Estimated by a model fitted to DFT

ML-predicted r2SCAN+rVV10 predicts that Sc2S3 (001) on top of Si (100) has a work of separation of 0.89 J m⁻².

ML-predicted r2SCAN+rVV10 predicts that ZrSi (010) on top of Mo2B (101) has a work of separation of 3.82 J m⁻².

ML-predicted r2SCAN+rVV10 predicts that Mg (0001) on top of CaTa4O11 (11-20) (remark: this method failed a lab check: work of separation) has a work of separation of 1.43 J m⁻².

ML-predicted r2SCAN+rVV10 predicts that TaAs (101) on top of KCuO2 (110) (remark: this method failed a lab check: work of separation) has a work of separation of 1.85 J m⁻².